Neural-network predictions for known or invented materials (not first-principles results):

We ran ML-r²SCAN with HSE06 band edges on Sn/ZnO(000-1) (remark: this method failed a lab check) and found that its Schottky barrier Φn is 0.1 eV.